## Y$_{2}$CuHfO$_{6}$ (P2$_{1}$/c)
ML-r2SCAN+U results
remark: without LO-TO splitting
highest optical phonon frequency at Γ: 678 cm-1

## CuMg$_{3}$Cl$_{3}$ (P4/mmm)
ML-HSEsol results
remark: without LO-TO splitting
highest optical phonon frequency at Γ: 371 cm-1

## C$_{16}$H$_{12}$Cl$_{2}$O$_{3}$ (Cc), H_Cl + Cl_H antisite pair, charge: 0
ML-r²SCAN results
total energy change on exchanging the positions of two nearby atoms: 1.33 eV

## Ti(0001) on MgSiN2(100) (β-NaFeO2 structure)
ML-r2SCAN+rVV10 with HSE06 band edges results
n-type barrier height: 2.42 eV

## C7H5NO4 (P-1), F on O's site, in the growth that favours it most
ML-r2SCAN with HSE06 band edges results
remark: further charges may be stable
formation energy with the Fermi level at midgap: 1.23 eV

## tetragonal HfO$_{2}$(100)/tetragonal Ca$_{4}$P$_{2}$O(001) heterojunction
ML-r2SCAN+rVV10 with HSE06 band edges results
valence band offset (HfO$_{2}$ relative to Ca$_{4}$P$_{2}$O): -3.40 eV

## SrY$_{3}$Zr$_{2}$Sc$_{3}$Ir (P2$_{1}$/m)
ML-r²SCAN results
plasma frequency: 1.63 eV

## Cd2Ru3Si (R-3m)
ML-r²SCAN results
rigidity modulus: 60 GPa

## In$_{6}$Ag$_{6}$Pd$_{5}$Au$_{2}$ (P1)
ML-r²SCAN results
plasma frequency: 5.88 eV

## melt-quenched amorphous (HfO$_{2}$)$_{0.65}$(MgO)$_{0.35}$
ML-r2SCAN with HSE06's shift results
remark: a learned potential made the glass; this method failed a lab check
estimated Tauc optical gap: 5.59 eV

## Sc$_{3}$N$_{2}$ (Fmmm)
ML-r²SCAN results
compression modulus: 142 GPa

## orthorhombic BaZnOS(010) with a tetragonal WSi$_{2}$(001) overlayer
ML-r2SCAN+rVV10 results
remark: this method failed a lab check
ideal work of separation (W$_{sep}$): 0.84 J/m^2

## Cu(001)/SrO(110)
ML-r2SCAN+rVV10 results
remark: this method failed a lab check
separation work: 1.37 J/m^2

## monoclinic Co$_{2}$Al$_{9}$(001) deposited on cubic MgO(100)
ML-r2SCAN+rVV10 with HSE06 band edges results
remark: this method failed a lab check
n-type barrier height: 2.47 eV

## La2HfSiO7 (P1), (010) surface, from the bulk band edges
ML-HSE06 results
ionization energy: 7.31 eV

## Si$_{7}$Bi$_{4}$Te$_{13}$ (P$\bar{1}$), temperature: 300
ML-r2SCAN+rVV10 results
average lattice thermal conductivity κ$_{L}$ at room temperature without isotope scattering (Boltzmann transport equation, r2SCAN): 0.78 W/m-K